{"compound": "Al1 In1 S4 Zn1", "space_group": "P2₁/m", "system": "antisite sulfur on the indium sublattice", "method": "ML-r2SCAN+rVV10 with HSE06 band edges", "remark": "further charges may be stable", "trap level E_t − E_v (1+/0) [eV]": 0.94}
{"compound": "CaSn17Sb2As6", "space_group": "P6/mmm", "method": "ML-r2SCAN+rVV10", "predicted band gap E_g [eV]": 0.00}
{"compound": "LaScO₃/PbZr₀.₇₅Sn₀.₂₅O₃ heterostructure on a (001) YInO₃ substrate", "method": "an ML model of a dielectric-dependent hybrid + SOC", "remark": "this method failed a lab check", "valence band offset ΔE_v (positive if lower in the second layer) [eV]": -0.71}
{"compound": "Ca1 Cl6 Pt1", "space_group": "R3̄", "method": "ML-r²SCAN", "modulus of rigidity [GPa]": 8.3}
{"compound": "CuAu (101)/GeO₂ (100) (rutile structure)", "method": "ML-r2SCAN+rVV10", "remark": "this method failed a lab check", "interfacial cleavage energy [J/m^2]": 0.56}
{"compound": "amorphous Zr₃₀.₆Ba₅.₈O₅₆.₆N₇", "method": "ML-r2SCAN with HSE06's shift", "remark": "a learned potential made the glass; this method failed a lab check", "predicted band gap energy by the Tauc method [eV]": 3.98}
{"compound": "cadmium germanium diphosphide", "space_group": "I4̄2d", "method": "ML-r2SCAN, quasi-harmonic to first order", "mean linear thermal expansion coefficient at 300 K from r2SCAN [×10⁻⁶ K⁻¹]": 5.9}
{"compound": "Ge1 Mg1 S1", "space_group": "P2₁/m", "method": "ML-r2SCAN+rVV10", "formation enthalpy [eV atom⁻¹]": -0.95}
{"compound": "silver indium disulfide", "space_group": "R3̄m", "system": "hydrogen interstitial defect", "method": "ML-HSE", "remark": "further charges may be stable", "trap level E_t − E_v (1+/0) [eV]": 0.93}
{"compound": "amorphous Hf₂₈.₈Bi₁₂.₄O₂₄.₁N₃₄.₇", "method": "ML-r²SCAN", "remark": "a learned potential made the glass", "static relative permittivity ε_r": 27.5}
{"compound": "orthorhombic SiS₂ (100) covered by cubic NaF (100)", "method": "ML-r2SCAN+rVV10", "remark": "this method failed a lab check", "work of separation (WoS) [J/m^2]": 0.14}
{"compound": "Mg1 Rb2 S4 Si1", "space_group": "I4̄2m", "method": "ML-r²SCAN", "effective mass of a hole (m*_h) [m0]": 2.11}
{"compound": "stack with a mixed oxide of gadolinium (75%) and molybdenum (25%) between amorphous SiO₂ and amorphous HfO₂", "method": "ML-r²SCAN", "remark": "a learned potential made the glass; this method failed a lab check; the HfO2 is largely crystalline", "threshold voltage shift [V]": -0.335}
{"compound": "hexagonal CdSe (101̄0) covered by 2H-AgAlO₂ (101̄0)", "method": "ML-r2SCAN+rVV10", "remark": "this method failed a lab check", "work of separation (WoS) [J/m^2]": 0.53}
{"compound": "In2 O5 Ru1", "space_group": "P1", "system": "In_Ru–Ru_In double antisite, charge: 0", "method": "ML-r²SCAN", "formation energy of a close antisite pair [eV]": 0.61}
{"compound": "Zn₀.₁₈₇₅Cd₀.₄₃₇₅Mg₀.₃₇₅S/ZnSTe (Te content 56.25%) heterostructure on a (001) ZnSe substrate", "method": "ML-HSE06 + SOC", "remark": "this method failed a lab check", "conduction band offset ΔE_c (positive if lower in the first layer) [eV]": 0.58}
{"compound": "Mg3 N1 P1", "space_group": "Pnma", "method": "ML-r²SCAN", "modulus of rigidity [GPa]": 74}
{"compound": "Au2 Sn6 V3(001) surface", "space_group": "I4/mmm", "method": "ML-r²SCAN", "work function Φ [eV]": 4.46}
{"compound": "Rh (001)/CaMoO₄ (112) (scheelite structure)", "method": "ML-r2SCAN+rVV10", "remark": "this method failed a lab check", "interfacial cleavage energy [J/m^2]": 1.05}
{"compound": "largely disordered La3Ni on amorphous Al2O3 with 2 O/nm² between them", "method": "ML-r²SCAN", "remark": "a learned potential made the glass; this method failed a lab check", "EWF [eV]": 3.16}
{"compound": "amorphous SiO2/HfO2 with an oxide layer of 75% Ti and 25% Nd", "method": "ML-r²SCAN", "remark": "a learned potential made the glass; this method failed a lab check; the HfO2 is largely crystalline", "threshold voltage shift [V]": -0.186}
{"compound": "Re (0001)/TiSi-terminated Ti₅Si₃ (0001) (Mn5Si3 structure)", "method": "ML-r2SCAN+rVV10", "remark": "this method failed a lab check", "interfacial cleavage energy [J/m^2]": 4.40}
{"compound": "VAg", "space_group": "P4/nmm", "method": "ML-r²SCAN", "resistivity ρ at 300 K [μΩ·cm]": 15.1}
{"compound": "Ga2 Mg1 Te4", "space_group": "I4̄2d", "method": "ML-r2SCAN+rVV10", "m_e* [m0]": 0.36}